Rough figures, taken from calculations and perturbed at random

## alpha-Al2O3, complex of La at a site normally held by Al and the H interstitial at nearest-neighbour separation
approximate HSE06 results
remark: the host may rearrange around La_Al–H_i(+3)
binding energy (attraction positive) for La_Al(+2) + H_i(+1) → La_Al–H_i(+3): -0.2 eV

## wurtzite GaN (P63mc), substitutional Li on the Ga site and In at a site normally held by Ga on neighbouring sites
approximate HSE06 results
binding energy of the -1 complex: 0.13 eV

## 4H-SiC (P63mc), B atom occupying a Si site paired with Ga substituting for Si
approximate HSE06 results
defect-pair binding energy for B_Si(0) + Ga_Si(0) → B_Si–Ga_Si(0): 0.69 eV

## alpha-quartz SiO2, vacancy left by a missing Si atom adjacent to an interstitial H atom
approximate HSE06 results
complex binding energy for total charge +1: 2.05 eV

## β-Ga2O3, vacancy on the O site beside a Ti atom occupying a Ga site
approximate HSE06 results
binding energy associated with Ti_Ga(+1) + v_O(+2) → Ti_Ga–v_O(+3): -0.8 eV

## monoclinic HfO2, Lu on the Hf sublattice paired with substitutional Sn on the Hf site at nearest-neighbour distance
approximate HSE06 results
neutral-state association energy: 0.23 eV

## HfZrO4 (Pc), Al_Hf substitutional defect and Al on the Hf sublattice on neighbouring sites, an ordered alloy
approximate HSE06 results
remark: the host may rearrange around Al_Hf–Al_Hf(0); the host may rearrange around Al_Hf(+1)
complex binding energy with E_F at the host's own trapped hole's level: 1.03 eV

## quartz-type GeO2, complex of Y on the Ge site and interstitial H
approximate HSE06 results
remark: Y_Ge can rearrange into a lower defect
energy lowering upon pairing, Y_Ge(0) + H_i(+1) → Y_Ge–H_i(+1): 0.98 eV

## zinc-blende InP (F-43m), substitutional P on the In site with substitutional Be on the In site as its nearest neighbour
approximate HSE06 results
binding energy for all-neutral constituents: 1.09 eV

## wurtzite AlN, 1NN complex of a single N interstitial with N at an interstitial site
approximate HSE06 results
remark: the host may rearrange around N_i–N_i(-4); N_i–N_i(-4) may not be converged
binding energy (attraction positive) for N_i(-3) + N_i(-1) → N_i–N_i(-4): -0.15 eV

## monoclinic ZrO2 (P21/c), substitutional Sr on the Zr site with substitutional Si on the Zr site as its nearest neighbour
approximate HSE06 results
remark: the host may rearrange around Si_Zr–Sr_Zr(0); the host may rearrange around Sr_Zr(0)
binding energy of the neutral pair: 2.15 eV

## 2H-MoS2 (P63/mmc), Re substituting for Mo next to Se replacing a S atom
approximate HSE06 results
remark: the donor level of Re_Mo is probably too deep
neutral-state association energy: -0.05 eV